Estimated by a model fitted to DFT

- anatase TiO2 (I41/amd), F on O's site next to O on Ti's site: surrogate HSE (remark: shallow levels aren't counted) (-1/-4) level relative to the valence band maximum 3.62 eV